Machine-learning estimates, not calculations

| Compound | Symmetry | System | Method | Remark | Result |
|---|---|---|---|---|---|
| polar orthorhombic HfO2 | - | Lu in place of one Hf atom next to substitutional W on the Hf sublattice | ML-predicted HSE06 | - | binding energy in the neutral charge state 3.15 eV |
| sphalerite (ZnS) | - | Nb on Zn's site next to interstitial Na | estimated HSE06 | shallow levels aren't counted | transition level above valence band (+1/0) 2.52 eV |
| monoclinic ZrO2 | - | V_Zr-Mn_i pair | surrogate HSE06 | - | binding energy (Fermi level at mid-gap) 4.48 eV |
| zinc-blende GaAs | F-43m | nearest-neighbor pair of a K interstitial and a vacancy on the Ga site | ML-predicted HSE06 | - | pair binding energy (v_Ga(-3) + K_i(+1) → v_Ga–K_i(-2)) 1.6 eV |
| beta-Ga2O3 | - | complex of Te substituting for O and an extra, interstitial O atom | ML-HSE06 | - | binding energy associated with Te_O(+2) + O_i(+1) → Te_O–O_i(+3) 1.04 eV |
| tetragonal GeO2 | - | complex of As at a site normally held by Ge and C at an interstitial site at nearest-neighbour separation | ML-estimated HSE06 | - | binding energy (positive if they attract) (As_Ge(+1) + C_i(+2) → As_Ge–C_i(+3)) -0.23 eV |
| bixbyite In2O3 | - | Ca replacing an In atom paired with a V_In vacancy | ML-HSE06 | shallow levels aren't counted | transition level above valence band (-1/-4) 2.59 eV |
| bulk hexagonal BN | - | Sc in place of one B atom next to Si substituting for B | surrogate HSE06 | - | association energy for Sc_B(0) + Si_B(0) → Sc_B–Si_B(0) 0.6 eV |